# Values estimated by a neural network for possibly hypothetical materials (not calculations)

When BaSnO3/CaTiO3 on SrHfO3(001) is calculated with an ML model of a dielectric-dependent hybrid + spin-orbit coupling (remark: this method failed a lab check), the hole barrier from the first layer into the second is -0.74 eV.